Values estimated by a neural network for materials that may not exist (not calculations):

crystal & method & remark & ε(0) \\
\hline
glassy InSnAlO$_{x}$ (In:Sn:Al = 60:24:16) & ML-DFT (r2SCAN) & a learned potential made the glass & 15 \\
glassy TaLaO$_{x}$ (Ta:La = 51:49) & ML-DFT (r2SCAN) & a learned potential made the glass & 21 \\
glassy TiZrNbO$_{x}$ (Ti:Zr:Nb = 51:39:10) & ML-DFT (r2SCAN) & a learned potential made the glass & 27 \\
glassy Ga–Sb–Te–S (16 at.% Ga, 12 at.% Sb, 19 at.% Te and 53 at.% S) & ML-DFT (r2SCAN) & a learned potential made the glass & 19 \\
melt-quenched amorphous Nb$_{0.41}$Ba$_{0.3}$Bi$_{0.29}$O$_x$ & ML-DFT (r2SCAN) & a learned potential made the glass & 18 \\
amorphous Sb5Se73Te22 & ML-DFT (r2SCAN) & a learned potential made the glass & 17 \\
glassy Si-Al-Ba-O-N (cation ratio Si:Al:Ba = 37:37:26, N/(N+O) = 0.5) & ML-DFT (r2SCAN) & a learned potential made the glass & 11 \\
glassy hafnium germanium titanium silicon oxide (Ge/(Hf+Ge+Ti+Si) = 0.27, Ti/(Hf+Ge+Ti+Si) = 0.18, Si/(Hf+Ge+Ti+Si) = 0.15) & ML-DFT (r2SCAN) & a learned potential made the glass & 13 \\
amorphous Al49Fe29Mo22 oxide & ML-DFT (r2SCAN) & a learned potential made the glass & 12 \\
glassy Ga–Ge–B–Se (7 at.% Ga, 8 at.% Ge, 16 at.% B and 69 at.% Se) & ML-DFT (r2SCAN) & a learned potential made the glass & 8 \\
glassy Ga-Y-O-N (cation ratio Ga:Y = 94:6, N/(N+O) = 0.12) & ML-DFT (r2SCAN) & a learned potential made the glass & 12 \\
glassy HfLuLaO$_{x}$ (Hf:Lu:La = 71:24:5) & ML-DFT (r2SCAN) & a learned potential made the glass & 18 \\
glassy silicon potassium magnesium oxide (K/(Si+K+Mg) = 0.17, Mg/(Si+K+Mg) = 0.04) & ML-DFT (r2SCAN) & a learned potential made the glass & 5.0 \\
amorphous Sb17Si8S41Fe34 & ML-DFT (r2SCAN) & a learned potential made the glass & 17 \\
glassy Zr–Si–Se (57 at.% Zr, 27 at.% Si and 16 at.% Se) & ML-DFT (r2SCAN) & a learned potential made the glass & 18 \\
glassy Al-Hf-La-O-N (cation ratio Al:Hf:La = 83:9:8, N/(N+O) = 0.4) & ML-DFT (r2SCAN) & a learned potential made the glass & 12 \\
glassy Sr-Ge-O-N (cation ratio Sr:Ge = 72:28, N/(N+O) = 0.66) & ML-DFT (r2SCAN) & a learned potential made the glass & 15 \\
glassy SiAlBO$_{x}$ (Si:Al:B = 53:40:7) & ML-DFT (r2SCAN) & a learned potential made the glass & 5.1 \\
amorphous Zr42Ti31Hf14Al13 oxide & ML-DFT (r2SCAN) & a learned potential made the glass & 22 \\
amorphous Ti77W23 oxide & ML-DFT (r2SCAN) & a learned potential made the glass & 24 \\
amorphous Si84B16 oxynitride with 26% N & ML-DFT (r2SCAN) & a learned potential made the glass & 4.6 \\
glassy Al-Si-O-N (cation ratio Al:Si = 68:32, N/(N+O) = 0.5) & ML-DFT (r2SCAN) & a learned potential made the glass & 9 \\
amorphous Al89Si11 oxynitride with 57% N & ML-DFT (r2SCAN) & a learned potential made the glass & 10 \\
glassy AlZrPO$_{x}$ (Al:Zr:P = 75:16:9) & ML-DFT (r2SCAN) & a learned potential made the glass & 10 \\
amorphous Zn40As40Mg20 oxide & ML-DFT (r2SCAN) & a learned potential made the glass & 11 \\
glassy Ge–Sb–Te–Se (4 at.% Ge, 49 at.% Sb, 29 at.% Te and 18 at.% Se) & ML-DFT (r2SCAN) & a learned potential made the glass & 41 \\
glassy SiTiAlO$_{x}$ (Si:Ti:Al = 54:31:15) & ML-DFT (r2SCAN) & a learned potential made the glass & 7.2 \\
glassy Al-La-O-N (cation ratio Al:La = 82:18, N/(N+O) = 0.2) & ML-DFT (r2SCAN) & a learned potential made the glass & 12 \\
glassy Si-Mg-B-O-N (cation ratio Si:Mg:B = 74:17:9, N/(N+O) = 0.62) & ML-DFT (r2SCAN) & a learned potential made the glass & 8 \\
glassy Ge–Sb–Se (22 at.% Ge, 28 at.% Sb and 50 at.% Se) & ML-DFT (r2SCAN) & a learned potential made the glass & 23 \\
glassy Al-Y-O-N (cation ratio Al:Y = 63:37, N/(N+O) = 0.29) & ML-DFT (r2SCAN) & a learned potential made the glass & 13 \\
glassy SnInWO$_{x}$ (Sn:In:W = 47:38:15) & ML-DFT (r2SCAN) & a learned potential made the glass & 15 \\